# Estimates from a network trained on simulations for materials that may not exist

We ran ML-r2SCAN+U on MnO₅SiTi in P1̄ and found that its ΔH_f is -2.92 eV atom⁻¹.

We ran ML-r2SCAN with HSE06 band edges on a nickel-for-germanium substitution in sodium orthogermanate (Na₄GeO₄) in P1̄ (at the chemical potential limit most favorable to the defect) (remark: further charges may be stable) and found that its defect formation energy E^f for a mid-gap Fermi level is 0.44 eV.

When Al and Mn on each other's sites in SrSc5Mn2Al9Pd3 in Immm (charge: 0) is calculated with ML-DFT (r2SCAN), the formation energy of a close antisite pair is 0.31 eV.

When a-SiO₂/a-HfO₂ (oxide layer: 75% Y + 25% In) is calculated with ML-DFT (r2SCAN) (remark: a learned potential made the glass; this method failed a lab check; the HfO2 is largely crystalline), the change in threshold voltage is -0.330 V.